compound	space group	method	surface energy per unit area [J/m2]
(221)-oriented cubic FePdSb6 surface	No. 201	ML-r2SCAN+rVV10	1.1